# Approximate values from a learned model for real and hypothetical materials (not first-principles results)

| Formula | Space group | Method | Formation energy [eV/atom] |
|---|---|---|---|
| tetragonal tantalum molybdenum arsenide (TaMoAs) | P4/nmm | ML-r²SCAN+rVV10 | -0.37 |
| rhombohedral Cu7 Ge4 Si3 | R-3m | ML-DFT (r2SCAN) | 0.12 |
| tetragonal intermetallic Ca4Zn3In | I4/mmm | ML-DFT (r2SCAN) | -0.33 |
| Hf2Zr3Sc5Si2N8 | R3m | ML-DFT (r2SCAN) | -1.78 |